Estimated by a model fitted to DFT

Q: What does surrogate HSE06 give for the La_Ti-N_O complex in anatase TiO2 (I41/amd)?
A: The binding energy of the pair in charge state +1 is 0.34 eV.

Q: What does ML-HSE06 give for the Be_Hf-Ta_Hf pair in polar orthorhombic HfO2?
A: The binding energy (attraction positive) for Be_Hf(-2) + Ta_Hf(+1) → Be_Hf–Ta_Hf(-1) is 0.66 eV.

Q: What does surrogate HSE06 give for the As-on-O substitution as a nearest neighbour of a single Ca atom replacing Y in bixbyite Y2O3?
A: The binding energy (positive if they attract) (As_O(+5) + Ca_Y(0) → As_O–Ca_Y(+5)) is 1.78 eV.

Q: What does ML-estimated HSE06 give for a complex of substitutional Cd on the Ga sublattice and Sb replacing a Ga atom in wurtzite GaN?
A: The binding energy with the Fermi level at mid-gap is 0.92 eV.